compound  symmetry  system  method  VBM depth below vacuum [eV]
Rb2SiP2  Ibam  (011) slab, from the bulk band edges  ML-r²SCAN  2.86
WO3  P21/c  (102) surface, from the bulk band edges  ML-r²SCAN  8.79
Sn4ZrO10  P4/ncc  (100) slab, from the bulk band edges  ML-HSE  8.93
ordered CaCd0.5Zn0.5S2  I-42m  (102) slab, from the bulk band edges  ML-HSE  6.11